{"formula": "junction between Ge0.59375Si0.40625 and Ge0.125Si0.875 (substrate: Si0.5Ge0.5(110))", "xc": "ML-HSE06 + SOC", "remark": "this method failed a lab check", "electron barrier from the first layer into the second [eV]": -0.27}
{"formula": "film of Bi2Ru2O7 (110) on SrSnO3 (010)", "xc": "ML-r2SCAN+rVV10 with HSE06 band edges", "remark": "this method failed a lab check", "electron barrier [eV]": 0.98}
{"formula": "Pr2NBr2F", "sg": "#72", "xc": "ML-r2SCAN meta-GGA", "hole mass [m_e]": 2.49}
{"formula": "NaDyO2", "sg": "#166", "case": "(10-11) surface", "xc": "ML-r2SCAN+rVV10", "surface energy [J/m²]": 1.28}
{"formula": "SrO (100)/InSb (111)A interface", "xc": "ML-r2SCAN+rVV10", "remark": "this method failed a lab check", "work of separation [J/m²]": 0.63}
{"formula": "non-crystalline As54S46", "xc": "an ML model of a learned potential", "density [g/cm³]": 3.32}
{"formula": "amorphous Sb43Si15Se42", "xc": "ML-r2SCAN+rVV10", "remark": "a learned potential made the glass", "density [g/cm³]": 4.78}
{"formula": "In2Ga2SnTe4Se5", "sg": "#1", "xc": "ML-r2SCAN and r2SCAN+rVV10", "static permittivity": 15.0}